Surrogate-model predictions for materials that may not exist.

Crystal  Method  Remark  Result
Hg0.5625Zn0.4375S0.5Se0.5/Hg0.25Cd0.75S0.375Se0.625 on GaAs(001)  ML-HSE06 + SOC  this method failed a lab check  hole barrier from Hg<sub>0.5625</sub>Zn<sub>0.4375</sub>S<sub>0.5</sub>Se<sub>0.5</sub> into Hg<sub>0.25</sub>Cd<sub>0.75</sub>S<sub>0.375</sub>Se<sub>0.625</sub> 0.00 eV
junction between In<sub>0.75</sub>Ga<sub>0.25</sub>As<sub>0.75</sub>Sb<sub>0.25</sub> and In<sub>0.625</sub>Al<sub>0.1875</sub>Ga<sub>0.1875</sub>As<sub>0.5</sub>Sb<sub>0.5</sub> on InP(001)  ML-HSE06 + SOC  this method failed a lab check  hole barrier from In<sub>0.75</sub>Ga<sub>0.25</sub>As<sub>0.75</sub>Sb<sub>0.25</sub> into In<sub>0.625</sub>Al<sub>0.1875</sub>Ga<sub>0.1875</sub>As<sub>0.5</sub>Sb<sub>0.5</sub> -0.11 eV
junction between InGaAs (In fraction 0.8125) and AlAsSb (Sb fraction 0.5) on InP(001)  ML-HSE06 + SOC  this method failed a lab check  hole barrier from In<sub>0.8125</sub>Ga<sub>0.1875</sub>As into AlAs<sub>0.5</sub>Sb<sub>0.5</sub> 0.12 eV
junction between In<sub>0.625</sub>Al<sub>0.25</sub>Ga<sub>0.125</sub>As and GaAsSb (Sb fraction 0.875) on InP(001)  ML-HSE06 + SOC  this method failed a lab check  hole barrier from In<sub>0.625</sub>Al<sub>0.25</sub>Ga<sub>0.125</sub>As into GaAs<sub>0.125</sub>Sb<sub>0.875</sub> -0.86 eV
junction between In<sub>0.25</sub>Ga<sub>0.75</sub>As<sub>0.125</sub>Sb<sub>0.875</sub> and ZnSTe (Te fraction 0.875) on GaSb(001)  ML-HSE06 + SOC  this method failed a lab check  hole barrier from In<sub>0.25</sub>Ga<sub>0.75</sub>As<sub>0.125</sub>Sb<sub>0.875</sub> into ZnS<sub>0.125</sub>Te<sub>0.875</sub> 0.72 eV
GaAs/AlAs0.5625P0.4375 on AlP(001)  ML-HSE06 + SOC  this method failed a lab check  hole barrier from GaAs into AlAs<sub>0.5625</sub>P<sub>0.4375</sub> 0.89 eV
junction between InGaAs (In fraction 0.75) and AlGaSb (Al fraction 0.0625) on GaSb(001)  ML-HSE06 + SOC  this method failed a lab check  hole barrier from In<sub>0.75</sub>Ga<sub>0.25</sub>As into Al<sub>0.0625</sub>Ga<sub>0.9375</sub>Sb -0.45 eV
In0.0625Al0.375Ga0.5625Sb/In0.875Al0.125As on InP0.5625Sb0.4375(110)  ML-HSE06 + SOC  this method failed a lab check  hole barrier from In<sub>0.0625</sub>Al<sub>0.375</sub>Ga<sub>0.5625</sub>Sb into In<sub>0.875</sub>Al<sub>0.125</sub>As 0.46 eV
junction between InGaAs (In fraction 0.9375) and InAlP (In fraction 0.75) on In<sub>0.875</sub>Al<sub>0.125</sub>As(001)  ML-HSE06 + SOC  this method failed a lab check  hole barrier from In<sub>0.9375</sub>Ga<sub>0.0625</sub>As into In<sub>0.75</sub>Al<sub>0.25</sub>P 0.35 eV
junction between GeSn (Sn fraction 0.03125) and ZnSe on AlP<sub>0.4375</sub>Sb<sub>0.5625</sub>(001)  ML-HSE06 + SOC  this method failed a lab check  hole barrier from Ge<sub>0.96875</sub>Sn<sub>0.03125</sub> into ZnSe 1.45 eV
junction between SiGe (Ge fraction 0.21875) and Si<sub>0.28125</sub>Ge<sub>0.65625</sub>Sn<sub>0.0625</sub> on Ge(110)  ML-HSE06 + SOC  this method failed a lab check  hole barrier from Si<sub>0.78125</sub>Ge<sub>0.21875</sub> into Si<sub>0.28125</sub>Ge<sub>0.65625</sub>Sn<sub>0.0625</sub> -0.33 eV
junction between In<sub>0.9375</sub>Ga<sub>0.0625</sub>As<sub>0.75</sub>P<sub>0.25</sub> and InAlAs (In fraction 0.625) on InP(001)  ML-HSE06 + SOC  this method failed a lab check  hole barrier from In<sub>0.9375</sub>Ga<sub>0.0625</sub>As<sub>0.75</sub>P<sub>0.25</sub> into In<sub>0.625</sub>Al<sub>0.375</sub>As 0.16 eV
junction between InGaAs (In fraction 0.25) and InGaP (In fraction 0.3125) on AlAs<sub>0.5</sub>P<sub>0.5</sub>(001)  ML-HSE06 + SOC  this method failed a lab check  hole barrier from In<sub>0.25</sub>Ga<sub>0.75</sub>As into In<sub>0.3125</sub>Ga<sub>0.6875</sub>P 0.65 eV
In0.125Ga0.875As/In0.9375Ga0.0625P on Ge(110)  ML-HSE06 + SOC  this method failed a lab check  hole barrier from In<sub>0.125</sub>Ga<sub>0.875</sub>As into In<sub>0.9375</sub>Ga<sub>0.0625</sub>P 0.33 eV
MgTe/Hg0.375Cd0.625S0.25Te0.75 on CdSe0.5Te0.5(001)  ML-HSE06 + SOC  this method failed a lab check  hole barrier from MgTe into Hg<sub>0.375</sub>Cd<sub>0.625</sub>S<sub>0.25</sub>Te<sub>0.75</sub> -0.69 eV
junction between AlAsSb (Sb fraction 0.25) and HgCdSe (Hg fraction 0.1875) on InP(001)  ML-HSE06 + SOC  this method failed a lab check  hole barrier from AlAs<sub>0.75</sub>Sb<sub>0.25</sub> into Hg<sub>0.1875</sub>Cd<sub>0.8125</sub>Se 0.52 eV